Pnma NiSi (111) contact on I-42m Cu₂CdGeTe₄ (001) by ML-r2SCAN+rVV10 with HSE06 band edges (remark: this method failed a lab check) -> n-type SBH 0.1 eV
LiGeSe (No. 164), (0001)-oriented surface by ML-BEEF-vdW, on RPBE's structures -> energy of adsorption E_ad of hydrogen at the BEEF-vdW level 0.9 eV
Fm-3m Ag(111) on R-3m KTbS2(10-14) by ML-r2SCAN+rVV10 with HSE06 band edges (remark: this method failed a lab check; 4f levels left out) -> n-type SBH 0.8 eV
Sc₇As₃Se (No. 156) by ML-PBEsol -> G 41 GPa
NbFeSb (F-43m), interstitial Ir by ML-r2SCAN with HSE06 band edges (remark: further charges may be stable) -> (1+/0) thermodynamic transition level above the valence band edge 1.0 eV
CuGe3PdAu6F29 (P21/c), at 300 K by ML-r2SCAN+U -> isotope-pure lattice thermal conductivity (LTC) 0.8 W m-1 K-1
Ga in Ti at 550 K by ML-r2SCAN -> free energy of grain boundary segregation -0.2 eV
amorphous Fe70B15Co15 by ML-r2SCAN (remark: a learned potential made the glass) -> formation energy 0.0 eV atom⁻¹